At the ML-r2SCAN with spin–orbit coupling level, Ba₇In₂S₆F₈ [C2/m] shows a valence-band spin splitting of 0.00 meV.
According to ML-r2SCAN with spin–orbit coupling, PbO₁₀N₂H₈Br₂ [C2/m] has a valence-band spin splitting of 0.00 meV.
According to ML-r2SCAN with spin–orbit coupling, Ca₂ZnWO₆ [C2/m] has a valence-band spin splitting of 0.00 meV.
At the ML-r2SCAN with spin–orbit coupling level, CaAg2O4 [I41/a] shows a valence-band spin splitting of 0.00 meV.